crystal  symmetry  system  functional  remark  result
VNb12O10  I4mm  -  ML-r²SCAN  -  predicted band gap Eg 0.0 eV
amorphous Si50La26Ta24 oxide  -  -  ML-r²SCAN  a learned potential made the glass  formation energy E_f -3.1 eV/atom
Ga2NiRh3  P4/mbm  -  ML-r²SCAN  -  shear elastic modulus 87 GPa
P4/nmm LaOF(100) on Fd-3m Ge(110), fit 2  -  -  ML-r2SCAN+rVV10  this method failed a lab check  work of separation 1.2 J/m²
ScIr on Si(111)  -  -  ML-r²SCAN  -  interface energy per unit area 0.4 J/m²
K3Mo2O7Br  P63/mmc  (10-12) surface  ML-RPBE  -  O adsorption energy (RPBE) 2.8 eV
NbPdGe  Pnma  (103) slab  ML-r²SCAN  -  WF 4.5 eV
melt-quenched amorphous Ta2O5–Ga2O3 (95 mol% Ta2O5, 5 mol% Ga2O3)  -  -  ML-r²SCAN  a learned potential made the glass  static dielectric constant 18
crystalline IrRu on top of amorphous zirconia  -  -  ML-r²SCAN  a learned potential made the glass; this method failed a lab check  effective metal work function 4.8 eV
VSi23O48  C2  vanadium-on-O antisite  ML-DD-RSH-CAM  further charges may be stable  (-1/0) acceptor level above the valence band 5.4 eV
ZnSnSbP  Cc  (110) slab  ML-r2SCAN+rVV10  -  surface energy σ 0.8 J/m²
amorphous Ge8Sn53S39  -  -  ML-r2SCAN with HSE06's shift  a learned potential made the glass; this method failed a lab check  predicted Tauc gap 0.4 eV
RaBeO2  P21/m  -  ML-r²SCAN  -  r2SCAN high-frequency relative permittivity 3.4
Ni2InSbTe2  P3m1  -  ML-r2SCAN+rVV10  -  bulk modulus B0 59 GPa
amorphous Y45Si37Ta11Al7 oxide  -  -  ML-HSE  a learned potential made the glass  predicted Eg (with band tails) 5.4 eV
Rb2CaPbSb2  Ibam  -  ML-r²SCAN  -  shear elastic modulus 8 GPa
CaFeIn  P42/mnm  -  ML-r²SCAN  -  plasma frequency ωp 2.6 eV
rhombohedral boron subphosphide (10-11) on a cubic cuprous oxide (110) substrate  -  -  ML-r2SCAN+rVV10 with HSE06 band edges  -  valence-band offset (film minus the substrate) -0.8 eV
Rb3InSn4Sb4Te4  R3m  -  ML-r2SCAN+rVV10  -  conduction-band effective mass 0.24 mₑ
CaSi7N10  Pc  -  ML-r²SCAN  without LO-TO splitting  highest-frequency Γ mode without LO–TO splitting 1185 1/cm
silica(101) [I-42d] on a monoclinic arsenic trisulfide (010) substrate  -  -  ML-r2SCAN+rVV10 with HSE06 band edges  -  valence-band offset (film minus the substrate) -3.3 eV
melt-quenched amorphous Zr0.54Si0.18Sr0.16Hf0.12O1.2N0.42  -  -  ML-r²SCAN  a learned potential made the glass  static dielectric constant 19
Si2B7P7  R3m  -  ML-r²SCAN  -  high-frequency dielectric constant 9
C7H6N4S  P-1  -  ML-r2SCAN+rVV10  -  shear elastic modulus 6 GPa
Na2O2  P-62m  -  ML-r²SCAN  -  shear elastic modulus 33 GPa
RbAgHfF6  P21  -  ML-HSE  -  predicted band gap Eg 5.3 eV
palladium(001) on top of Li-terminated lithium aluminate (101)  -  -  ML-r2SCAN+rVV10 with HSE06 band edges  -  ΦBn 3.2 eV
Sr2ZrTi(BO3)4  P-1  Nb at the Ti position (NbTi)  ML-DD-RSH-CAM  further charges may be stable  (-1/0) acceptor level above the valence band 5.9 eV
Ca5V2O10  P21/c  -  ML-r²SCAN  -  ε(0) 12
Ca4BeS5  R3m  -  ML-HSE  -  predicted band gap Eg 2.8 eV
InNbF8  P212121  -  ML-r²SCAN  -  bulk modulus B0 26 GPa
K3WO(SH)S3  Pmn21  -  ML-HSE  -  high-frequency dielectric constant 3.3